Machine-learning estimates, not calculations

* monoclinic HfO2 (space group P21/c), Ni on Hf's site next to S on O's site: ML-HSE06 hybrid DFT (remark: shallow levels aren't counted) (3-/2-) level relative to the valence band maximum 5.11 eV
* monoclinic ZrO₂, W-N pair (W_{Zr}–Nᵢ): ML-estimated HSE06 hybrid DFT (remark: shallow levels aren't counted) (0/+) level relative to the valence band maximum 2.95 eV
* wurtzite GaN (space group P63mc), Mn on Ga's site next to Y on Ga's site: ML-predicted HSE06 hybrid DFT (remark: shallow levels aren't counted) (-/0) level relative to the valence band maximum 1.76 eV
* 4H-SiC (space group P6₃mc, #186), K-W pair (K_{C}–W_{Si}): surrogate HSE06 hybrid DFT (remark: shallow levels aren't counted) (2+/3+) level relative to the valence band maximum 0.27 eV
* α-Al₂O₃ (space group R3̄c, #167), B-Y pair (B_{Al}–Y_{Al}): ML-predicted HSE06 hybrid DFT (remark: shallow levels aren't counted) (+/2+) level relative to the valence band maximum 0.29 eV